Surrogate-model predictions

With ML-estimated r2SCAN+rVV10, we obtain for the Ru(0001)/NaHoS₂(0001) interface (remark: this method failed a lab check: work of separation) a work of separation of 0.53 J/m². With ML-estimated r2SCAN+rVV10, we obtain for the AgI(100)/Ba₂ZrO₄(001) interface a work of separation of 0.49 J/m². Calculations on the NaF(100)/GeAsSe(001) interface with ML-estimated r2SCAN+rVV10 yield a work of separation of 0.22 J/m². Calculations on Pm-3m TaIr3(100) on Cmce Bi2TeO6(010) with ML-estimated r2SCAN+rVV10 (remark: this method failed a lab check: work of separation) yield a work of separation of 3.66 J/m². With ML-estimated r2SCAN+rVV10, we obtain for the RbIO₃(112̄0)/HgI₂(001) interface a work of separation of 0.22 J/m². Calculations on the PtGe₂(101)/TbMg(111) interface with ML-estimated r2SCAN+rVV10 yield a work of separation of 2.79 J/m². Calculations on In(101) on NaTaO3(120) (orthorhombic perovskite structure) with ML-estimated r2SCAN+rVV10 (remark: this method failed a lab check: a work of adhesion's change between two substrates) yield a work of separation of 0.45 J/m². Calculations on the TiAl(110)/OsSi(110) interface with ML-estimated r2SCAN+rVV10 (remark: this method failed a lab check: work of separation) yield a work of separation of 3.73 J/m². Calculations on the SrSn₂As₂(0001)/Bi₂Ru₂O₇(111) interface with ML-estimated r2SCAN+rVV10 yield a work of separation of 1.01 J/m². With ML-estimated r2SCAN+rVV10, we obtain for the TiAl(101)/W₅Si₃(110) interface a work of separation of 4.09 J/m². With ML-estimated r2SCAN+rVV10, we obtain for the Co₂Al₉(101)/RuAl(111) interface a work of separation of 4.98 J/m². With ML-estimated r2SCAN+rVV10, we obtain for P2/c YTaO4(001) on P-3m1 CaMg2As2(0001) a work of separation of 1.25 J/m². With ML-estimated r2SCAN+rVV10, we obtain for the Yb(111)/SrHg(110) interface a work of separation of 1.39 J/m². With ML-estimated r2SCAN+rVV10, we obtain for Ca(111) on a Zr-ended 211 MAX-structured Zr₂SnC(0001) substrate (remark: this method has passed no lab check, and failed one on pairs that react) a work of separation of 2.02 J/m². With ML-estimated r2SCAN+rVV10, we obtain for P63/mmc Hf(10-11) on P21/m HfTe3(001) a work of separation of 2.28 J/m². With ML-estimated r2SCAN+rVV10, we obtain for Ni(111) on an Al-ended 312 MAX-structured Ti₃AlC₂(0001) substrate (remark: this method has passed no lab check, and failed one on pairs that react) a work of separation of 4.38 J/m². With ML-estimated r2SCAN+rVV10, we obtain for the Rb₂Se(111)/Ge(100) interface a work of separation of 0.46 J/m². Calculations on the trigonal GeO₂(101̄0)/NaBiO₃(0001) interface with ML-estimated r2SCAN+rVV10 yield a work of separation of 0.71 J/m². With ML-estimated r2SCAN+rVV10, we obtain for F-43m YNiBi(100) on F-43m TbNiSb(110) a work of separation of 2.01 J/m². With ML-estimated r2SCAN+rVV10, we obtain for Hf(0001) on ZrSi(111) (FeB structure) (remark: this method has passed no lab check, and failed one on pairs that react) a work of separation of 3.45 J/m². With ML-estimated r2SCAN+rVV10, we obtain for Pm-3m NiAl(110) on C2/m Pt3Si(10-1) a work of separation of 3.29 J/m². Calculations on the W₅Si₃(100)/TiGa₃(101) interface with ML-estimated r2SCAN+rVV10 yield a work of separation of 2.86 J/m². Calculations on the Al(100)/Ir₂Si(001) interface with ML-estimated r2SCAN+rVV10 yield a work of separation of 3.95 J/m². With ML-estimated r2SCAN+rVV10, we obtain for the IrO₂(100)/TlInSe₂(100) interface (remark: this method failed a lab check: work of separation) a work of separation of 1.15 J/m².